Machine-learning estimates, not calculations

At the ML-HSE06 level, the 1NN complex of an interstitial Fe atom with Na at an interstitial site in monoclinic HfO2 (P21/c) (remark: shallow levels aren't counted) shows a transition level above valence band (+4/+3) of 1.6 eV.